Rough figures, taken from calculations and perturbed at random

{"formula": "HfZrO4", "sg": "Pc", "case": "(Ga_{Hf}–Mg_{Hf}) defect complex, an ordered alloy", "xc": "approximate HSE06", "binding energy (positive if they attract) (Ga_Hf(-1) + Mg_Hf(-2) → Ga_Hf–Mg_Hf(-3)) [eV]": -0.18}
{"formula": "monoclinic HfO2", "sg": "P21/c", "case": "C on O's site next to interstitial F", "xc": "approximate HSE06", "remark": "C_O–F_i(+3) can rearrange into a lower defect; C_O–F_i can rearrange into a lower defect; F_i can rearrange into a lower defect", "binding energy (positive if they attract) (C_O(+4) + F_i(-1) → C_O–F_i(+3)) [eV]": 2.58}
{"formula": "tetragonal SrTiO3", "sg": "I4/mcm", "case": "Mg on Ti's site next to Na on Sr's site", "xc": "approximate HSE06", "remark": "sensitive to the host's soft mode; the perfect host can distort, which the reference lacks", "binding energy (positive if they attract) (Fermi level at mid-gap) [eV]": -0.04}
{"formula": "m-ZrO2", "case": "(Y_{Zr}–H_{i}) defect complex", "xc": "approximate HSE06", "binding energy (positive if they attract) (Y_Zr(-1) + H_i(+1) → Y_Zr–H_i(0)) [eV]": 0.79}
{"formula": "hexagonal GaN", "case": "(Mn_{Ga}–V_{Ga}) defect complex", "xc": "approximate HSE06", "binding energy (positive if they attract) (Mn_Ga(+1) + v_Ga(0) → Mn_Ga–v_Ga(+1)) [eV]": 0.82}
{"formula": "fluorite CaF2", "case": "(Na_{Ca}–O_{F}) defect complex", "xc": "approximate HSE06", "binding energy (positive if they attract) (Na_Ca(-1) + O_F(-1) → Na_Ca–O_F(-2)) [eV]": -0.59}
{"formula": "alpha-Al2O3", "case": "(C_{Al}–La_{Al}) defect complex", "xc": "approximate HSE06", "remark": "C_Al–La_Al(-4) has rearranged away from the named sites; the host may rearrange around C_Al–La_Al(-4); C_Al–La_Al(-4) may not be converged; the host may rearrange around C_Al(-3)", "binding energy (positive if they attract) (C_Al(-3) + La_Al(0) + e⁻ → C_Al–La_Al(-4)) [eV]": 2.23}
{"formula": "rutile GeO2", "sg": "P42/mnm", "case": "(H_{i}–H_{i}) defect complex", "xc": "approximate HSE06", "binding energy (positive if they attract) (Fermi level at the conduction band's bottom) [eV]": -0.2}
{"formula": "wurtzite AlN", "sg": "P63mc", "case": "Zn on Al's site next to interstitial H", "xc": "approximate HSE06", "binding energy (positive if they attract) (Zn_Al(0) + H_i(+1) → Zn_Al–H_i(+1)) [eV]": 0.02}
{"formula": "2H-WSe2", "case": "(Cl_{Se}–Re_{W}) defect complex", "xc": "approximate HSE06", "remark": "the donor level of Re_W is probably too deep", "binding energy (positive if they attract) (Cl_Se(+1) + Re_W(0) → Cl_Se–Re_W(+1)) [eV]": 0.28}
{"formula": "diamond cubic Si", "sg": "Fd-3m", "case": "C on Si's site next to interstitial Cu", "xc": "approximate HSE06", "remark": "C_Si–Cu_i(0) is lower with its parts further apart", "binding energy (positive if they attract) (between neutral defects) [eV]": 0.07}
{"formula": "zinc-blende InP", "sg": "F-43m", "case": "Se on P's site next to a vacancy of P", "xc": "approximate HSE06", "remark": "the host may rearrange around Se_P–v_P(0)", "binding energy (positive if they attract) (Se_P(+1) + v_P(-1) → Se_P–v_P(0)) [eV]": 0.78}
{"formula": "BN", "sg": "F-43m", "case": "(O_{N}–V_{N}) defect complex", "xc": "approximate HSE06", "remark": "O_N–v_N can rearrange into a lower defect; v_N can rearrange into a lower defect", "binding energy (positive if they attract) (Fermi level at the valence band's top) [eV]": -1.74}
{"formula": "4H-SiC", "sg": "P63mc", "case": "Sc on Si's site next to vanadium (V, which isn't a vacancy) on Si's site", "xc": "approximate HSE06", "binding energy (positive if they attract) (between neutral defects) [eV]": 1.64}
{"formula": "cubic GaAs", "case": "(As_{Ga}–V_{Ga}) defect complex", "xc": "approximate HSE06", "remark": "As_Ga–v_Ga can rearrange into a lower defect; v_Ga can rearrange into a lower defect", "binding energy (positive if they attract) (As_Ga(+1) + v_Ga(-3) → As_Ga–v_Ga(-2)) [eV]": 1.25}
{"formula": "anatase (TiO2)", "case": "(Al_{Ti}–Mg_{Ti}) defect complex", "xc": "approximate HSE06", "binding energy (positive if they attract) (Fermi level at the conduction band's bottom) [eV]": -0.45}
{"formula": "wurtzite ZnO", "sg": "P63mc", "case": "(Ga_{Zn}–H_{i}) defect complex", "xc": "approximate HSE06", "binding energy (positive if they attract) (Ga_Zn(+1) + H_i(+1) → Ga_Zn–H_i(+2)) [eV]": -0.49}
{"formula": "InGaZnO4", "sg": "P2/m", "case": "(Si_{Ga}–Zn_{Ga}) defect complex, an ordered alloy", "xc": "approximate HSE06", "binding energy (positive if they attract) (between neutral defects) [eV]": 2.24}
{"formula": "diamond-cubic Ge", "case": "(In_{Ge}–In_{Ge}) defect complex", "xc": "approximate HSE06", "binding energy (positive if they attract) (In_Ge(-1) + In_Ge(-1) + 2 h⁺ → In_Ge–In_Ge(0)) [eV]": 0.07}
{"formula": "2H-MoS2", "case": "(Nb_{Mo}–O_{S}) defect complex", "xc": "approximate HSE06", "binding energy (positive if they attract) (Fermi level at mid-gap) [eV]": -0.03}
{"formula": "α-SnO", "case": "(F_{O}–K_{Sn}) defect complex", "xc": "approximate HSE06", "binding energy (positive if they attract) (F_O(+1) + K_Sn(-1) → F_O–K_Sn(0)) [eV]": 0.5}
{"formula": "cubic Y2O3", "sg": "Ia-3", "case": "(O_{i}–O_{i}) defect complex", "xc": "approximate HSE06", "binding energy (positive if they attract) (Fermi level at the host's own trapped hole's level) [eV]": -0.74}
{"formula": "β-Ga2O3", "case": "(C_{O}–Ge_{Ga}) defect complex", "xc": "approximate HSE06", "binding energy (positive if they attract) (C_O(-1) + Ge_Ga(+1) → C_O–Ge_Ga(0)) [eV]": 1.14}
{"formula": "zinc-blende CdTe", "sg": "F-43m", "case": "(As_{Te}–As_{Te}) defect complex", "xc": "approximate HSE06", "remark": "a lower state of As_Te–As_Te(-1) may be missing", "binding energy (positive if they attract) (As_Te(-1) + As_Te(0) → As_Te–As_Te(-1)) [eV]": 0.29}
{"formula": "2H-WS2", "sg": "P63/mmc", "case": "(N_{S}–V_{W}) defect complex", "xc": "approximate HSE06", "binding energy (positive if they attract) (between neutral defects) [eV]": -0.14}
{"formula": "α-quartz SiO2", "case": "(C_{O}–C_{O}) defect complex", "xc": "approximate HSE06", "remark": "C_O–C_O(-4) may not be converged", "binding energy (positive if they attract) (Fermi level at the conduction band's bottom) [eV]": -2.26}
{"formula": "cubic In2O3", "case": "(Ga_{In}–Ga_{In}) defect complex", "xc": "approximate HSE06", "binding energy (positive if they attract) (Ga_In(0) + Ga_In(+1) → Ga_In–Ga_In(+1)) [eV]": 0.57}
{"formula": "beta-Si3N4", "case": "(P_{Si}–Ti_{Si}) defect complex", "xc": "approximate HSE06", "remark": "some electrons of P_Si–Ti_Si(-4) may be the host's own; P_Si–Ti_Si(-4) may not be converged; some electrons of P_Si(-3) may be the host's own", "binding energy (positive if they attract) (P_Si(-3) + Ti_Si(-1) → P_Si–Ti_Si(-4)) [eV]": -0.91}
{"formula": "cuprite (Cu2O)", "case": "(Cl_{O}–H_{i}) defect complex", "xc": "approximate HSE06", "binding energy (positive if they attract) (Fermi level at mid-gap) [eV]": 1.25}